cadmium cobalt fluoride (CdCoF5) (P-1, #2) / ML-r2SCAN and HSE06 / electronic polarizability αe: 7.8 Å³ per formula unit
Cu3Y6Gd3Si2GeSe21 (P-6m2, #187) / ML-r2SCAN meta-GGA / electronic polarizability αe: 85 Å³ per formula unit
TlPd3O4 (Fm-3m) / ML-r2SCAN meta-GGA / electronic polarizability αe: 19.0 Å³ per formula unit
barium manganese vanadium oxide (BaMnV2O8) (C2/m, #12) / ML-HSE06 hybrid DFT / electronic polarizability αe: 21.6 Å³ per formula unit
In4Te3 (Pnnm) / ML-r2SCAN and r2SCAN+rVV10 / electronic polarizability αe: 44.4 Å³ per formula unit
InCu2Mo4PSeS10 (P212121) / ML-r2SCAN meta-GGA / electronic polarizability αe: 59.8 Å³ per formula unit
gallium iron rhodium fluoride (Ga3Fe2RhF18) (P21/m, #11) / ML-HSE06 hybrid DFT / electronic polarizability αe: 22.3 Å³ per formula unit
Pr2LiSbO6 (P21/c, #14) / ML-HSE06 hybrid DFT / electronic polarizability αe: 14.7 Å³ per formula unit
CeCa2Si8O20 (I422, #97) / ML-r2SCAN meta-GGA / electronic polarizability αe: 36.7 Å³ per formula unit
Mg2ScWO6 (P1) / ML-HSE06 hybrid DFT / electronic polarizability αe: 13.2 Å³ per formula unit
CuMg2P2O8 (P-1, #2) / ML-r2SCAN and HSE06 / electronic polarizability αe: 12.5 Å³ per formula unit
RhNiFeCsO8 (P-3m1, #164) / ML-HSE06 hybrid DFT / electronic polarizability αe: 25.2 Å³ per formula unit
magnesium aluminum vanadium oxide (Mg2AlVO6) (R3, #146) / ML-r2SCAN meta-GGA / electronic polarizability αe: 12.5 Å³ per formula unit
LaVO4 (lanthanum vanadate) (I41/amd, #141) / ML-HSE06 hybrid DFT / electronic polarizability αe: 10.4 Å³ per formula unit
Ba3GeO5 (P-43m, #215) / ML-HSE06 hybrid DFT / electronic polarizability αe: 17.6 Å³ per formula unit
SrLaMnSnO6 (P1) / ML-HSE06 hybrid DFT / electronic polarizability αe: 16.2 Å³ per formula unit
barium magnesium iodide (Ba3Mg2I10) (P1, #1) / ML-r2SCAN and r2SCAN+rVV10 / electronic polarizability αe: 73 Å³ per formula unit
magnesium cadmium telluride (MgCd3Te4) (I-42m, #121) / ML-r2SCAN meta-GGA / electronic polarizability αe: 43.4 Å³ per formula unit
Ga4Sb3P (P-43m, #215) / ML-r2SCAN and r2SCAN+rVV10 / electronic polarizability αe: 40.2 Å³ per formula unit
lithium tin chloride (Li2SnCl6) (Fm-3m, #225) / ML-HSE06 hybrid DFT / electronic polarizability αe: 18.2 Å³ per formula unit
potassium bismuth bromide (KBi2Br7) (P-1, #2) / ML-HSE06 hybrid DFT / electronic polarizability αe: 41.9 Å³ per formula unit
palladium iridium fluoride (PdIrF6) (R-3, #148) / ML-HSE06 hybrid DFT / electronic polarizability αe: 10.8 Å³ per formula unit
uranium potassium sulfide (UKS4) (Imm2, #44) / ML-r2SCAN and r2SCAN+rVV10 / electronic polarizability αe: 24.6 Å³ per formula unit
SrGaAs2O8 (C2/m, #12) / ML-HSE06 hybrid DFT / electronic polarizability αe: 17.9 Å³ per formula unit
Li8SnO6 (octalithium stannate) (R-3, #148) / ML-r2SCAN meta-GGA / electronic polarizability αe: 12.6 Å³ per formula unit
HgZnS2 (Pmn21) / ML-r2SCAN and r2SCAN+rVV10 / electronic polarizability αe: 14.6 Å³ per formula unit
yttrium iron scandium oxide (YFeSc2O6) (P63/mmc, #194) / ML-HSE06 hybrid DFT / electronic polarizability αe: 15.0 Å³ per formula unit
KSrAl3H12 (Pna21, #33) / ML-HSE06 hybrid DFT / electronic polarizability αe: 19.0 Å³ per formula unit
W2PtIn2N8O2 (C2, #5) / ML-r2SCAN meta-GGA / electronic polarizability αe: 31.1 Å³ per formula unit
Cs3Nb5O14 (R32) / ML-HSE06 hybrid DFT / electronic polarizability αe: 46.7 Å³ per formula unit
calcium chromium fluoride (Ca26CrF54) (Immm, #71) / ML-r2SCAN and HSE06 / electronic polarizability αe: 47.3 Å³ per formula unit
CdAgInF6 (P42nm) / ML-r2SCAN meta-GGA / electronic polarizability αe: 10.7 Å³ per formula unit